Estimates, from a fitted model

# ML-estimated volume per atom [Å³/atom]
AgNiSe2 18.62
H4MoN2O3 (P3221) 10.24
Cd3H4O11S2 11.08
NaLaP2S6 22.7
BBaFeH3O5 10.56
Mn3Pr2Sb4Se12 25.2
AuIn3 23.4
Er5AlH16N2O14 8.89
Br7MnSe 33.1
FeAlPt2 14.17
B5F21Sm2 13.09
B6Cl2H5N2Sb 13.83
Ca2CdO7Si2 (P-421m) 13.12
CoMn 11.82
AlKMo2O8 15.67
Al2C4N8Sn 14.35